Note: every value here is a machine-learned estimate of the named method's result; none was calculated or measured. Some random noise has been added.

At the ML-estimated r2SCAN level, the work of separation for Si3N4(10-10) (β-silicon nitride structure) covered first with Zr at 0.83 monolayer coverage and then with Cr(110) (remark: not checked against measurements) is about 3.3 J/m².
We report the ML-estimated HSE06 pairing energy (isolated neutral defects minus neutral pair, positive if bound) for a single Be atom replacing Sn directly beside the Au_Sn substitutional defect in SnO (P4/nmm) as about 1.3 eV.
For the pairwise binding energy for one Sn atom in place of a host Zr atom directly beside a single Ga atom replacing Si in ZrSiO4 (I41/amd) (remark: all defects neutral), the ML-estimated HSE06 value is 0.56 eV.
Q: What is the ML-estimated r2SCAN relaxed work of separation for Sb(0001) in contact with Sc2O3(110) (bixbyite structure) across an interface containing 1.2e15 O atoms per square centimetre (remark: not checked against measurements)? A: 0.78 J/m2.
Next is the Ag(001)/rutile-type SnO2(101) junction incorporating a sheet density of 4.9e14 F atoms per cm² (remark: this method failed a lab check: a work of adhesion's change between two substrates), where ML-estimated r2SCAN+rVV10 puts the relaxed separation work (lower of the values for leaving the impurity on the film or on the substrate) at 1.8 J/m2.
ML-estimated HSE06 | Si substituting for Se as a nearest neighbour of the Ru-on-W substitution in bulk 2H-WSe2 | binding energy (energy released when two neutral defects form a neutral pair) | about 1.06 eV
